compound & method & remark & static dielectric constant \\
\hline
amorphous Ge36As15Se49 & ML-r2SCAN & a learned potential made the glass & 13.9 \\